# Predictions of a model fitted to DFT for materials that may not exist

Formula; Space group; Method; Result
Ca-Au-In compound CaAu6In; P6_3/m, #176; ML-r²SCAN; elastic constant (C12) 99 GPa
ZnSe (110)/Ca3GeO (121) stack, fit 3; -; ML-r2SCAN+rVV10; interface dipole 2.07 eV
Sr-La-Sc-Ag compound Sr6La9Sc20Ag5; P3m1, #156; ML-r²SCAN; resistivity times mean free path along worst axis 114 ×10⁻¹⁶ Ω m²
scandium copper antimonide Sc12Cu5Sb; Immm, #71; ML-r²SCAN; predicted band gap with spin-orbit coupling 0.00 eV